Surrogate-model predictions

{"compound": "Co2FeAl(111) (Fm-3m) on a Rb2PtCl6(111) (Fm-3m) substrate", "method": "surrogate r²SCAN+rVV10", "remark": "this method failed a lab check: work of separation", "work of separation [J/m^2]": 1.2}
{"compound": "HfW2(100) (Fd-3m) on a GaN(11-20) (P6_3mc) substrate", "method": "surrogate r²SCAN+rVV10", "remark": "this method failed a lab check: work of separation", "work of separation [J/m^2]": 3.7}
{"compound": "Nb2GaC(10-10) (P6_3/mmc) on a Pd3S(110) (Cmcm) substrate", "method": "surrogate r²SCAN+rVV10", "work of separation [J/m^2]": 2.6}
{"compound": "I4/mmm TiH2(101) on P-3m1 CaMg2N2(10-11)", "method": "surrogate r²SCAN+rVV10", "remark": "this method failed a lab check: work of separation", "work of separation [J/m^2]": 1}
{"compound": "YZn(110) (Pm-3m) on a VB(010) (Cmcm) substrate", "method": "surrogate r²SCAN+rVV10", "work of separation [J/m^2]": 3.7}
{"compound": "P63/mmc Ti2GaN(0001) on P21/c NdPO4(010)", "method": "surrogate r²SCAN+rVV10", "remark": "this method failed a lab check: work of separation", "work of separation [J/m^2]": 1.7}
{"compound": "Gd2BiO2(001) (I4/mmm) on a TiC(100) (Fm-3m) substrate", "method": "surrogate r²SCAN+rVV10", "work of separation [J/m^2]": 2.5}
{"compound": "Im-3m Cr(110) on R-3m Sb2Te3(0001)", "method": "surrogate r²SCAN+rVV10", "remark": "this method failed a lab check: work of separation", "work of separation [J/m^2]": 1.5}